Wherever a method is named below, the value is a machine-learned estimate of what it would give, not a calculation or measurement. Some random noise has been added.

The predicted dopant segregation energy (best interface site relative to the semiconductor interior, negative if the interface is preferred) for a substitutional In atom located at the Ge(110)/Tl boundary (remark: an idealized interface), using ML-estimated r2SCAN, is -0.7 eV.
In ML-estimated r2SCAN, the interfacial segregation energy (energy at the preferred interface site, taking the semiconductor interior as zero) associated with the Mg/Si(110) heterointerface hosting Ga on a host lattice site (remark: an idealized interface) is -0.8 eV.
Based on ML-estimated r2SCAN, the interfacial segregation energy (energy at the preferred interface site, taking the semiconductor interior as zero) for interstitial Ru at the boundary between SiGe(001) and a film of LuSi (remark: an idealized interface) is estimated at -2.00 eV.
The predicted segregation energy for the NiZn/Si(001) heterointerface hosting substitutional B on the Si site (remark: an idealized interface), using ML-estimated r2SCAN, is -0.6 eV.
Next is vanadium at an interstitial site at the interface of SiGe(110) with an overlayer of CoSi (remark: an idealized interface), where ML-estimated r2SCAN puts the interface segregation energy (lowest-energy interface site minus semiconductor bulk site) at -3.0 eV.
